Surrogate-model predictions

According to ML-estimated r2SCAN+rVV10, orthorhombic ZrGe₂(001) on a WC-type MoP(10-11) substrate has an interface separation energy of 2.9 J m-2. At the ML-estimated r2SCAN+rVV10 level, cubic Laves phase ZrW₂(110) on an A15 Nb₃Te(110) substrate shows an interface separation energy of 7 J m-2.